{"compound": "Te3TiBi4", "space_group": "P3m1", "method": "ML-r²SCAN", "wavelength of the reflectance dip [nm]": 581}
{"compound": "W2SrIr5 intermetallic", "space_group": "Amm2", "method": "ML-r²SCAN", "wavelength of the reflectance dip [nm]": 622}
{"compound": "Sc5IrCu4 intermetallic", "space_group": "P4/mmm", "method": "ML-r²SCAN", "wavelength of the reflectance dip [nm]": 444}
{"compound": "MnNbS5", "space_group": "P21/m", "method": "ML-r2SCAN+rVV10", "wavelength of the reflectance dip [nm]": 502}